This document contains no calculations or measurements, only machine-learned estimates of what each named method would give. Some random noise has been added.

In the estimated r2SCAN+rVV10 description of the Ag(111)/Ta-ended aluminium diboride-type TaB2(0001) boundary decorated with an amount of F equivalent to 1/2 ML (remark: this method has passed no lab check, and failed one on pairs that react), the impurity-modified work of separation is 1.7 J/m2.
Next is the dopant-decorated vacancy Bi2C2V in germanium, where estimated HSE06 puts the total complex binding energy (summed formation energies of the neutral constituents minus that of the neutral cluster) at about 3.8 eV.
In the estimated r2SCAN+rVV10 description of an interface holding an amount of Cl equivalent to 0.53 ML between Pd(111) and Ta2O5(100) (B-type pentoxide structure) (remark: this method failed a lab check: a work of adhesion's change between two substrates), the film-substrate work of separation (including relaxation, with the impurity remaining on the surface where it is more stable) is about 0.3 J/m2.
With the estimated HSE06 functional, the neutral-pair binding energy (positive when the pair is more stable than its separate neutral parts) for a single Nb interstitial as a nearest neighbour of Br occupying one As site in In0.5Ga0.5As, with In and Ga in alternate (001) planes (the real alloy is mostly random) works out to 0.0 eV.
Turning to a cluster of three C and one Be substituted next to a vacancy in silicon, the estimated HSE06 full dissociation energy (cost of separating the cluster into a vacancy and individual dopants, all neutral) amounts to 3.0 eV.
For a pair of adjacent defects in cuprite Cu2O comprising Cl at an interstitial site and the Ru interstitial, the estimated HSE06 association energy (energy released on pairing, with all species neutral) is 2.59 eV.
Note on the nearest-neighbour configuration of C on the O sublattice and the N_O substitutional defect in BeO (P63mc) (remark: all defects neutral): defect-defect binding energy with estimated HSE06 is 2.4 eV.
